Surrogate-model predictions

| Compound | Theory | Remark | Interfacial work of separation [J/m^2] |
|---|---|---|---|
| rutile IrO2(110) deposited on orthorhombic Ru2Si(010) | ML-r2SCAN+rVV10 | - | 2.92 |
| hexagonal PtSn(10-10) deposited on bcc Nb(110) | ML-r2SCAN+rVV10 | - | 2.89 |
| In(101) on top of Ti-terminated aluminium diboride-structured TiB2(0001) | ML-r2SCAN+rVV10 | this method has passed no lab check, and failed one on pairs that react | 3.38 |
| AuCu3-type TmIn3(111) deposited on cubic Cs2SnCl6(111) | ML-r2SCAN+rVV10 | this method failed a lab check: work of separation | 0.72 |
| tetragonal CrO2(101) deposited on trigonal Ni2In3(10-10) | ML-r2SCAN+rVV10 | - | 1.96 |
| rock-salt InTe(100) deposited on L12 CuAu3(100) | ML-r2SCAN+rVV10 | - | 1.54 |
| Co(0001) on top of molybdenum disilicide-structured MoSi2(110) | ML-r2SCAN+rVV10 | this method has passed no lab check, and failed one on pairs that react | 4.08 |
| La(111) on Na2O(110) (antifluorite structure) | ML-r2SCAN+rVV10 | this method failed a lab check: a work of adhesion's change between two substrates | 1.49 |
| SnSe(100) (Pnma) deposited on half-Heusler LiZnP(110) | ML-r2SCAN+rVV10 | - | 0.54 |
| FeB-type ZrGe(010) deposited on orthorhombic Cu3Ge(001) | ML-r2SCAN+rVV10 | - | 2.41 |
| cubic TaN(100) deposited on hexagonal Ta2GaC(0001) | ML-r2SCAN+rVV10 | - | 4.04 |
| P63/mmc Zn(10-10) on C2/c LuNbO4(110) | ML-r2SCAN+rVV10 | this method failed a lab check: work of separation | 0.78 |
| hexagonal Ti(10-10) deposited on tetragonal MgF2(100) | ML-r2SCAN+rVV10 | this method failed a lab check: work of separation | 1.33 |
| tetragonal RbN3(100) deposited on rhombohedral BiI3(0001) | ML-r2SCAN+rVV10 | - | 0.22 |
| NaCl-type ErAs(100) deposited on cubic BaTe(100) | ML-r2SCAN+rVV10 | this method failed a lab check: work of separation | 0.48 |
| Sr(111) on top of N-terminated ε-Fe2N-structured Ta2N(11−21) | ML-r2SCAN+rVV10 | this method has passed no lab check, and failed one on pairs that react | 1.64 |
| cubic ZnS(110) deposited on α-CdP2(110) | ML-r2SCAN+rVV10 | - | 0.62 |
| Im-3m V(100) on I-4 Ni3P(110) | ML-r2SCAN+rVV10 | - | 4.74 |
| orthorhombic PbBr2(001) deposited on cubic HfO2(111) | ML-r2SCAN+rVV10 | - | 0.37 |
| fcc Ac(111) deposited on hexagonal TiSe(10-10) | ML-r2SCAN+rVV10 | - | 1.66 |
| Fm-3m Rh(100) on I4/mmm Cs2HgO2(001) | ML-r2SCAN+rVV10 | this method failed a lab check: work of separation | 0.62 |
| cubic CsF(110) deposited on TiO2(110) (P4_2/mnm) | ML-r2SCAN+rVV10 | - | 0.65 |
| I41md NbAs(001) on Im-3m Cs(100) | ML-r2SCAN+rVV10 | - | 0.9 |
| cubic SrHg(110) deposited on zinc-blende BeTe(110) | ML-r2SCAN+rVV10 | this method failed a lab check: work of separation | 0.87 |
| P4/mbm Hf3Ge2(100) on I4/mmm WSi2(001) | ML-r2SCAN+rVV10 | - | 3.65 |
| tetragonal NbP(001) deposited on orthorhombic PtGe2(010) | ML-r2SCAN+rVV10 | - | 3.32 |
| cubic TiC(100) deposited on rhombohedral RbDyS2(10-14) | ML-r2SCAN+rVV10 | this method failed a lab check: work of separation | 0.69 |
| AgMg(110) on top of MoN-terminated δ-MoN-structured MoN(11−20) | ML-r2SCAN+rVV10 | this method has passed no lab check, and failed one on pairs that react | 2.34 |
| tetragonal Hf2Si(211) deposited on rhombohedral UO2F2(0001) | ML-r2SCAN+rVV10 | this method failed a lab check: work of separation | 1.87 |
| 1T-PdTe2(0001) deposited on orthorhombic CaH2(100) | ML-r2SCAN+rVV10 | this method failed a lab check: work of separation | 0.48 |
| hexagonal Zn(0001) deposited on α-Cr2O3(01-12) | ML-r2SCAN+rVV10 | this method failed a lab check: work of separation | 1.1 |
| tetragonal Sn(101) deposited on cubic YH2(111) | ML-r2SCAN+rVV10 | - | 1.38 |